Surrogate-model predictions

Crystal & Functional & Remark & Ideal work of separation [J/m2] \\
\hline
Au (100) on KHoS2 (0001) & estimated r2SCAN+rVV10 & this method failed a lab check: work of separation & 0.39 \\
FeBO3 (10-11) on Ge (110) & estimated r2SCAN+rVV10 & - & 1.2 \\
Pm-3m LaMg(100) on Im-3m V(110) & estimated r2SCAN+rVV10 & - & 2.59 \\
P-3m1 ZrSe2(0001) on I-42d CuAlS2(110) & estimated r2SCAN+rVV10 & - & 0.22 \\
NbIr3 (111) on Ta2O5 (100) & estimated r2SCAN+rVV10 & this method failed a lab check: work of separation & 2.07 \\
P42/mnm MoO2(101) on I4/mcm Ta5Si3(101) & estimated r2SCAN+rVV10 & - & 3.54 \\
Ir (110) on Bi4Ge3O12 (110) & estimated r2SCAN+rVV10 & this method failed a lab check: work of separation & 1.97 \\
P4/nmm LaCuOS(001) on Fm-3m AgCl(100) & estimated r2SCAN+rVV10 & - & 1.2 \\
α-W (111) on AuZn (111) & estimated r2SCAN+rVV10 & - & 4.17 \\
Pt2Si (100) on CuAu (001) & estimated r2SCAN+rVV10 & - & 3.45 \\
fcc Co (111) on AlP (110) & estimated r2SCAN+rVV10 & this method failed a lab check: work of separation & 2.28 \\
HfSi (110) on NbSe2 (0001) & estimated r2SCAN+rVV10 & - & 1.27 \\
Fm-3m Pd(100) on P-6m2 MoP(10-11) & estimated r2SCAN+rVV10 & - & 4 \\
Re (10-10) on CoSi (111) & estimated r2SCAN+rVV10 & - & 4.63 \\
Cu (111) on MgBe2N2 (0001) & estimated r2SCAN+rVV10 & this method failed a lab check: work of separation & 1.12 \\
MgTe2 (100) on SrIn2O4 (001) & estimated r2SCAN+rVV10 & - & 0.96 \\
YB2 (10-10) on ZrW2 (110) & estimated r2SCAN+rVV10 & - & 6.37 \\
R-3 Mo3Te4(10-11) on I4/mcm Fe2B(001) & estimated r2SCAN+rVV10 & - & 1.86 \\
Co2FeAl (111) on Cu (100) & estimated r2SCAN+rVV10 & - & 3.49 \\
Pnma NdScO3(001) on Pnma LaLuO3(100) & estimated r2SCAN+rVV10 & - & 2.77 \\
Be(0001) on TiN(001) (rock salt structure) & estimated r2SCAN+rVV10 & this method has passed no lab check, and failed one on pairs that react & 1.69 \\
interface between Pb (111) and Si2N2O (010) & estimated r2SCAN+rVV10 & this method failed its lab check & 0.82 \\
AlN (11-20) on ZnPtF6 (01-12) & estimated r2SCAN+rVV10 & - & 1.71 \\
β-W (110) on TiCoSb (110) & estimated r2SCAN+rVV10 & this method failed a lab check: work of separation & 3.8 \\
Cs (110) on Li2Te (111) & estimated r2SCAN+rVV10 & this method failed a lab check: work of separation & 0.31 \\
Pd7Se2 (001) on Cu3VSe4 (100) & estimated r2SCAN+rVV10 & this method failed a lab check: work of separation & 1.43 \\
interface between Pd (111) and KCl (110) & estimated r2SCAN+rVV10 & this method failed a lab check: a work of adhesion's change between two substrates & 0.65 \\
Pmmn Cu3Sn(021) on Fm-3m Ag(110) & estimated r2SCAN+rVV10 & - & 1.96 \\
AlInP2 (100) [zincblende (110)] on CuGaO2 (01-12) & estimated r2SCAN+rVV10 & - & 0.97 \\
RbTmO2 (10-11) on GaSe (0001) (P63/mmc) & estimated r2SCAN+rVV10 & - & 0.26 \\
ThSe (100) on cubic ZrO2 (111) & estimated r2SCAN+rVV10 & this method failed a lab check: work of separation & 1.18 \\
NbSb2 (10-1) on LaNi2 (100) & estimated r2SCAN+rVV10 & - & 2.29 \\